Values estimated by a neural network for real and hypothetical materials (not first-principles results):

Within ML-DFT-r2SCAN, Sr2RhZn [P21/m] is found to have a modulus of elasticity in shear of 16.9 GPa.
β-Al0.75In0.5Ga0.75O3/β-AlGaO3 on β-Al0.5Ga1.5O3(001) was studied in an ML model of a dielectric-dependent hybrid + SOC (remark: this method failed a lab check), where its conduction-band edge of the second layer above that of the first layer equals 0.94 eV.
Fe9Al15O32 [C2] was studied in ML-DFT-HSE06, where its estimated energy band gap equals 1.83 eV.
CsKPdTe2 [Imm2] was studied in ML-r²SCAN+rVV10, where its incompressibility equals 25.1 GPa.
a-Te69As16Si15 was studied in ML-r²SCAN+D3 (remark: a learned potential made the glass), where its estimated E_g (without band tails) equals 1.09 eV.
Y8Mn16VCu7 [I4mm] was studied in ML-r²SCAN+rVV10, where its modulus of elasticity in shear equals 42.9 GPa.
Within ML-HSE06 + SOC, the Si1−xGex (x = 0.96875)/Ge1−xSnx (x = 0.09375) heterojunction on a (001) Si0.53125Ge0.46875 substrate (remark: this method failed a lab check) is found to have a valence-band edge of the first layer above that of the second layer of -0.24 eV.
the Si7Cu3(310) surface [C2/m] was studied in ML-DFT-r2SCAN, where its vacuum work function equals 4.72 eV.
the Ta(100)–1L WS2 interface was studied in ML-r²SCAN+rVV10 with HSE06 band edges (remark: this method failed a lab check), where its φ_Bn equals 0.71 eV.
As diffusion via vacancies in BaNi4AgAs4 [P-3] (path: the easiest) was studied in ML-r²SCAN+rVV10 on a learned potential's paths, where its migration barrier equals 1.14 eV.
The (001) surface of C12H20OS4 [P-1] (from the bulk band edges) was studied in ML-DFT-HSE06, where its IP equals 4.81 eV.
the Ti4InSnN2(11-21) surface [P-6m2] was studied in ML-DFT-r2SCAN, where its vacuum work function equals 3.74 eV.
the ordered CdTe0.8Se0.2(120) surface [I-4] was studied in an ML model of the study of adsorption in HSE06 (starting from r²SCAN's structures), where its energy of adsorption of OH from the Heyd–Scuseria–Ernzerhof (HSE06) functional equals 1.45 eV.
the AlAs/AlAs heterojunction on a (001) InP substrate was studied in ML-HSE06 + SOC (remark: this method failed a lab check), where its conduction-band edge of the second layer above that of the first layer equals 0.00 eV.
Rb3Tl(SeO4)2 [P-3m1] (300 K) was studied in ML-r²SCAN+U, where its k_L (no isotope scattering) equals 0.54 W/(m·K).
Within ML-HSE06 + SOC, In0.3125Al0.1875Ga0.5Sb/In0.125Al0.75Ga0.125As0.4375Sb0.5625 on InAs(110) (remark: this method failed a lab check) is found to have a conduction-band edge of the second layer above that of the first layer of 0.12 eV.